ML-r²SCAN predicts that Ca3La3Cu3AgTe2 (F-43m) has a Drude plasma energy ħΩ_p of 2.60 eV.

ML-r²SCAN+rVV10 predicts that non-crystalline Sn-Ti-O (cation ratio Sn:Ti = 54:46) (remark: a learned potential made the glass) has a density (d) of 5.45 g/cc.

ML-r²SCAN+rVV10 predicts that a dilute Ga impurity in Bi (R-3m) has a solution energy referenced to the solute's elemental chemical potential of 0.59 eV.

ML-r²SCAN predicts that the zirconium palladium boride ZrPd2B2 (C2/m) has a bulk modulus K of 202 GPa.